These calculated values have been blurred a little, so none is exact.

Density functional theory with approximate r2SCAN+rVV10 with HSE06 band edges puts the band offset VBM(KPrS<sub>2</sub>) − VBM(TaRuSb) for R-3m KPrS2(10-14) on F-43m TaRuSb(100) (remark: 4f levels left out) at -1.49 eV.
Approximate r2SCAN+rVV10 with HSE06 band edges puts the band offset VBM(Ac<sub>2</sub>O<sub>3</sub>) − VBM(InSiTe<sub>3</sub>) for the trigonal Ac<sub>2</sub>O<sub>3</sub>(0001)/trigonal InSiTe<sub>3</sub>(0001) heterointerface at -0.33 eV.
For P3121 AlAsO4(01-12) on P2/c InNbO4(010), approximate r2SCAN+rVV10 with HSE06 band edges gives the band offset VBM(AlAsO<sub>4</sub>) − VBM(InNbO<sub>4</sub>) as about 0.2 eV.
For the band offset VBM(RuP<sub>2</sub>) − VBM(LaAlO<sub>3</sub>) of Pnnm RuP2(010) on R-3c LaAlO3(11-20), approximate r2SCAN+rVV10 with HSE06 band edges yields 1.99 eV.
For the band offset VBM(Cu<sub>2</sub>WS<sub>4</sub>) − VBM(BaNb<sub>2</sub>O<sub>6</sub>) for the tetragonal Cu<sub>2</sub>WS<sub>4</sub>(001)/orthorhombic BaNb<sub>2</sub>O<sub>6</sub>(021) heterointerface, the approximate r2SCAN+rVV10 with HSE06 band edges value is about 0.53 eV.
The approximate r2SCAN+rVV10 with HSE06 band edges band offset VBM(ZnSe) − VBM(Sr<sub>3</sub>As<sub>4</sub>) for the cubic ZnSe(110)/orthorhombic Sr<sub>3</sub>As<sub>4</sub>(010) heterointerface is about -1.2 eV.
